Predictions of a model fitted to DFT for possibly hypothetical materials (not calculations).

ML-DFT (r2SCAN) run on GeVO(PO4) (No. 33), (100) slab finished: ionisation energy = 5.13 eV
ML-DFT (r2SCAN) run on Zn3Ge5Re4O6N10 (No. 8), (010) slab finished: ionisation energy = 5.32 eV
ML-DFT (r2SCAN) run on AgYO2 (No. 194), (10-10) slab finished: ionisation energy = 5.33 eV
ML-r2SCAN+rVV10 run on NaBi2Cl7 (No. 2), (100) slab finished: ionisation energy = 7.88 eV
ML-r2SCAN+U+rVV10 run on Mn2SiO4 (No. 70), (101) slab finished: ionisation energy = 4.80 eV
ML-r2SCAN+rVV10 run on ordered K2Sn0.125Si0.875SeS2 (No. 8), (310) slab finished: ionisation energy = 4.28 eV
ML-DFT (r2SCAN) run on CuInAsO5 (No. 84), (121) slab finished: ionisation energy = 6.81 eV
ML-r2SCAN+rVV10 run on SnSb3Ir3W2Se9 (No. 161), (11-20) slab finished: ionisation energy = 4.97 eV